1. Rb₂NaLaF₆ (Fm-3m): ML-HSE06 hybrid DFT predicted VBM–CBM gap 8.9 eV
2. MgAlBO₄ (P1): ML-r2SCAN meta-GGA predicted VBM–CBM gap 5.7 eV
3. Ni(111)/PbO(001): ML-r2SCAN+rVV10 (remark: this method failed a lab check) reversible work per unit area to separate the interface into two free surfaces 1.0 J m-2
4. Mn₂Au(001) [I4/mmm] on top of NbGa₃(112) [I4/mmm]: ML-r2SCAN+rVV10 (remark: this method failed a lab check) work per unit area to separate the interface into two free surfaces 3.0 J m-2
5. GaSb/AlAs0.25Sb0.75 on InSb(110): ML-HSE06+SOC (remark: this method failed a lab check) VBM of GaSb relative to AlAs₀.₂₅Sb₀.₇₅ 0.4 eV
6. Zn₃AgSn₂TeP₁₉ (P2₁): ML-r2SCAN+rVV10 and PBEsol+U static εr 15
7. amorphous Ti70P30: ML-r2SCAN meta-GGA (remark: a learned potential made the glass) ΔE_form -0.8 eV per atom
8. In0.8125Ga0.1875As/Si0.9375Ge0.0625 on GaSb(001): ML-HSE06+SOC (remark: this method failed a lab check) CBM of Si₀.₉₃₇₅Ge₀.₀₆₂₅ relative to In₀.₈₁₂₅Ga₀.₁₈₇₅As 0.0 eV